These calculated values have been blurred a little, so none is exact

ferroelectric orthorhombic hafnia, strontium–tantalum complex (Sr_Hf–Ta_Hf); approximate HSE06 hybrid DFT (remark: some electrons of Sr_Hf–Ta_Hf(-4) may be the host's own); association energy (Sr_Hf[-2] + Ta_Hf[-2] -> (Sr_Hf-Ta_Hf)[-4], energy released on pairing): -0.18 eV